| compound | symmetry | functional | remark | result |
|---|---|---|---|---|
| Ta7V7MoPoO40 | No. 8 | ML-HSE06 | - | estimated energy gap 3.34 eV |
| LaOCl(001)/Li2CN2(101) | - | ML-r²SCAN+rVV10 | this method failed a lab check | work of separation (WoS) 0.30 J/m2 |